amorphous Si88Al12 oxynitride with 9% N | ML-r²SCAN (remark: a learned potential made the glass) | formation energy: -2.72 eV atom⁻¹
calcium metagermanate (CaGeO3) (space group C2/c), N dopant on an O site | ML-r2SCAN with HSE06 band edges (remark: further charges may be stable) | (0/−1) thermodynamic transition level above the valence band edge: 1.96 eV
Ru3Zn (space group I4/mmm), (101) surface plane | ML-r²SCAN | workfunction: 4.54 eV
Be (0001)/TiSi (110) (FeB type) stack | ML-r2SCAN+rVV10 (remark: this method failed a lab check) | separation work: 2.56 J/m²
Pd4Ru5Ti (space group P4/mmm) | ML-r²SCAN | heat of formation: -0.05 eV atom⁻¹
Mo3Ni2Rb5 (space group Cmcm), one molybdenum and one nickel atom with their lattice sites swapped, charge: 0 | ML-r²SCAN | formation energy of a close antisite pair: 2.31 eV
bilayer FeNiAs2Se6 | ML-r2SCAN+rVV10 (remark: this method failed a lab check) | work of adhesion (Wad): 0.314 J/m²
glassy Ge5Te53Se42 (at.%) | ML-r2SCAN+rVV10 (remark: a learned potential made the glass) | Young modulus: 16.8 GPa
TlPbCuSiO4 (space group Pma2), (011) surface, from the bulk band edges | ML-r2SCAN+U | VBM depth below vacuum: 4.88 eV
Cs2PtC2 (11-20) on a MnF2 (100) substrate | ML-r2SCAN+rVV10 with HSE06 band edges | VBO (Cs2PtC2 − MnF2): 2.74 eV
single-layer antimonene in contact with Pt (110) | ML-r2SCAN+rVV10 | work per unit area to rigidly separate the interface: 3.27 J/m²
double perovskite WCoBa2O6, (100) surface plane, from the bulk band edges | ML-r2SCAN+U | VBM depth below vacuum: 3.47 eV
manganese (Mn) (space group I-43m), Sn at infinite dilution | ML-r²SCAN | impurity solution energy relative to its pure element: -0.26 eV
glassy ZnO–HfO2–SiO2–Ga2O3 (72.2 mol% ZnO, 17.5 mol% HfO2, 7.2 mol% SiO2, 3.1 mol% Ga2O3) | ML-r2SCAN+rVV10 (remark: a learned potential made the glass) | density ρ: 6.15 g/cc
PtCrY8Se2S2 (space group P-3m1) | ML-HSE06 | predicted band gap: 0.00 eV
magnesium scandium selenide (MgSc2Se4) (space group Fd-3m), vanadium dopant on a Sc site | ML-r2SCAN with HSE06 band edges (remark: further charges may be stable) | (0/−1) thermodynamic transition level above the valence band edge: 1.48 eV
rubidium hexafluorotitanate (Rb2TiF6) (space group P-3m1), (01-11) surface plane, from the bulk band edges | ML-r²SCAN | VBM depth below vacuum: 9.21 eV
SnPtEr (space group Pnma), (100) surface plane | ML-r²SCAN | workfunction: 2.78 eV
HfVGeBRu4 (space group P6_3/mmc) | ML-r²SCAN | modulus of rigidity (G): 111 GPa
RuCd3Mg6Se11 (space group I-4m2) | ML-r2SCAN+rVV10 | predicted band gap: 0.42 eV
InGeWO6 (space group P1) | ML-r2SCAN+U | bulk elastic modulus: 203 GPa
P42/mcm AgTaF6(001) on P-31c Ti3O(0001) | ML-r2SCAN+rVV10 (remark: this method failed a lab check) | ideal work of separation (W_sep): 2.49 J/m²
C12H12Br2NiP2O2 (space group P-1) | ML-r2SCAN+rVV10 (remark: without LO-TO splitting) | highest-frequency Γ mode without LO–TO splitting: 3237 cm^-1
a-ZrO2–PtRu interface | ML-r²SCAN (remark: a learned potential made the glass; this method failed a lab check) | effective work function (EWF): 4.81 eV